Estimates, from a fitted model

The ML-estimated elastic stiffness constant C33 of Tl3PO3 is roughly 40.5 gigapascals.